Q: What does ML-r²SCAN with HSE06 band edges give for the InGaP₂(001)/VB interface (remark: this method failed a lab check)?
A: The electron barrier height is 0.80 eV.

Q: What does ML-r²SCAN+rVV10 give for AgRb₂Se₄Ta (space group Fddd)?
A: The formation energy per atom is -1.07 eV/atom.

Q: What does ML-r²SCAN+U give for LaNi₃P₄S₁₆Sr₄ (space group Pm) (remark: without LO-TO splitting)?
A: The maximum zone-center phonon frequency (no LO-TO splitting) is 599 cm⁻¹.

Q: What does ML-DFT (r2SCAN) give for the (010) surface of CsMg2Au3 (space group Cmcm)?
A: The electron work function is 2.54 eV.

Q: What does ML-GW (G0W0@r²SCAN) give for ClIPr₂Se₂ (space group P31m) (remark: 4f levels left out)?
A: The predicted band-gap energy is 3.75 eV.

Task: estimate the ML-DFT (r2SCAN) result for PtZrO4 (space group C2/c).
Answer: ε(0) 18.1

Q: What does ML-HSE06+SOC give for the Si/In₀.₅Al₀.₅As₀.₅Sb₀.₅ interface on a (001) InP substrate (remark: this method failed a lab check)?
A: The VBM of Si relative to In₀.₅Al₀.₅As₀.₅Sb₀.₅ is -0.25 eV.

Task: estimate the ML-G0W0 with spin-orbit coupling result for LiLa2MgInTe6 (space group C2/c).
Answer: predicted band-gap energy 1.28 eV